Machine-learning estimates, not calculations

With surrogate HSE06, we obtain for iron at an aluminum site paired with a vacancy on the aluminum site in α-Al2O3 a binding energy (positive if they attract) (Fe_Al(+1) + v_Al(0) → Fe_Al–v_Al(+1)) of 0.88 eV.
Calculations on Mo on Ga's site next to S on O's site in β-Ga2O3 with ML-predicted HSE06 (remark: shallow levels aren't counted) yield a depth of the +5/+3 level below the CBM of 3.3 eV.
With ML-predicted HSE06, we obtain for the Br-on-As substitution in the first coordination shell of one As atom in place of a host Ga atom in zinc-blende GaAs a charge-neutral pair binding energy of 1.15 eV.
Calculations on the Mg-on-Si substitution with a single Ta atom replacing Si as its nearest neighbour in hafnon (HfSiO4) with ML-predicted HSE06 yield a binding energy (positive if they attract) (Mg_Si(-1) + Ta_Si(+1) → Mg_Si–Ta_Si(0)) of 0.58 eV.
Calculations on the nearest-neighbour configuration of the H_i defect and substitutional Y on the Ga site in hexagonal GaN with ML-estimated HSE06 yield a binding energy at E_F = mid-gap of 0.54 eV.
With estimated HSE06, we obtain for nitrogen in place of one oxygen atom next to rhenium in place of one hafnium atom in monoclinic HfO2 (remark: shallow levels aren't counted) a transition level above valence band (+2/+1) of 2.45 eV.
Calculations on Na on Ge's site next to P on Ge's site in α-Ge with estimated HSE06 yield a binding energy (Fermi level at the conduction band's bottom) of 1.4 eV.
Calculations on a complex of Ag at a Hf site and an extra, interstitial Cu atom in HfZrO4 (Pc) (an ordered alloy) with ML-predicted HSE06 yield a reaction energy gain for Ag_Hf(-1) + Cu_i(+2) → Ag_Hf–Cu_i(+1) of 1.08 eV.
With ML-HSE06, we obtain for the first-neighbour pair formed by a single La atom replacing Zn and interstitial H in wurtzite ZnO a binding energy (positive if they attract) (Fermi level at the conduction band's bottom) of -0.22 eV.
With ML-HSE06, we obtain for Mn on Ca's site next to Si on Ca's site in fluorite CaF2 a binding energy (positive if they attract) (between neutral defects) of 0.97 eV.
With ML-predicted HSE06, we obtain for Al_int carrying total charge -1 in SiO2 (α-quartz) a migration barrier of 1.45 eV.
Calculations on B on Si's site next to O on Si's site in diamond cubic Si (Fd-3m) with ML-predicted HSE06 yield a pair binding energy at total charge -1 of 0.37 eV.
Calculations on the As_S-Cl_S complex in zinc-blende ZnS (F-43m) with ML-HSE06 (remark: shallow levels aren't counted) yield a (+1/0) level measured from the valence band maximum of 0.56 eV.
Calculations on Ga on B's site next to Ta on B's site in cubic BN with ML-estimated HSE06 (remark: shallow levels aren't counted) yield a (0/-1) level measured from the valence band maximum of 5.1 eV.
With estimated HSE06, we obtain for F on Te's site next to Sr on Zn's site in ZnTe (F-43m) a pair binding energy at total charge +1 of 0.88 eV.
With ML-predicted r2SCAN, we obtain for vanadium diffusing interstitially in bulk 2H-molybdenum disulfide (q = +1) a migration barrier of 1.14 eV.
With ML-predicted HSE06, we obtain for the interstitial Sc atom, q = +1 in MgO (rock-salt) a migration energy of 1.03 eV.
Calculations on Ag atom at an interstitial site [+2] in cuprite Cu2O with ML-predicted r2SCAN yield a kinetic barrier to long-range diffusion of 0.54 eV.
With estimated HSE06, we obtain for C on Si's site next to In on C's site in 4H-SiC (remark: shallow levels aren't counted) a ε(+1/0) above the valence band maximum of 1.05 eV.
With ML-estimated HSE06, we obtain for the 0 state of interstitial C in quartz-type GeO2 a kinetic barrier to long-range diffusion of 2.17 eV.
With ML-HSE06, we obtain for a complex of Mg replacing an In atom and Si at a Ga site in In0.5Ga0.5As, with In and Ga in alternate (001) planes (the real alloy is mostly random) an energy lowering upon pairing, Mg_In(-1) + Si_Ga(+1) → Mg_In–Si_Ga(0) of 0.27 eV.
Calculations on a single B vacancy and the Y_B substitutional defect side by side in cubic BAs (F-43m) with surrogate HSE06 yield an energy released by the reaction Y_B(0) + v_B(-2) → Y_B–v_B(-2) of 0.97 eV.
With ML-HSE06, we obtain for Ca in place of one In atom paired with a Ca atom occupying an In site in cubic In2O3 a binding energy (positive if they attract) (Fermi level at mid-gap) of -0.35 eV.
Calculations on a carbon atom at an interstitial site beside a Ta_Zr substitution in monoclinic ZrO2 with estimated HSE06 yield a binding energy (positive if they attract) (Fermi level at the conduction band's bottom) of 0.59 eV.